# Approximate values from a learned model (not first-principles results)

formula, space group, method, hole mass [m_e]
AgZnAsS3, Cc, ML-r2SCAN, 1.43